Calculated results with some random noise added

crystal & space group & case & theory & remark & result \\
\hline
Hf0.5Zr0.5O2 in hafnia's polar orthorhombic form, with Hf and Zr in alternate (001) planes & - & complex of F replacing an O atom and a H interstitial & approximate HSE06 & - & charge-conserving binding energy for F_O(+1) + H_i(-1) → F_O–H_i(0) 0.44 eV \\
diamond cubic Si & Fd-3m & complex of a Bi atom occupying a Si site and an extra, interstitial Si atom & approximate HSE06 & - & Fermi-level-dependent binding energy at mid-gap -0.37 eV \\
monoclinic HfO2 & - & nearest-neighbor pair of interstitial Cu and a Lu atom occupying a Hf site & approximate HSE06 & - & equilibrium binding energy at mid-gap 0.32 eV \\
θ-Al2O3 & - & interstitial Mn, q = +2, unpaired electrons: 5 & approximate r2SCAN & - & hopping barrier for long-range diffusion (along [0 1 0]) 0.48 eV \\
4H-SiC & - & Si vacancy defect neighboring a vanadium atom occupying a Si lattice site & approximate hybrid DFT (HSE06) & vanadium_Si–v_Si can rearrange into a lower defect & trap level E$_{t}$ − E$_{v}$ (-1/-2) 2.58 eV \\
wurtzite GaN & P63mc & Zn on the Ga site paired with a F_i interstitial & approximate HSE06 & Zn_Ga–F_i can rearrange into a lower defect; F_i can rearrange into a lower defect & charge-neutral pair binding energy 1.26 eV \\